These calculated values have been blurred a little, so none is exact

Formula	System	Functional	Binding energy (attraction positive) for Al_Hf(0) + Si_Hf(0) → Al_Hf–Si_Hf(0) [eV]
monoclinic HfO2	Al_Hf substitution next to substitutional Si on the Hf sublattice	approximate HSE06	0.88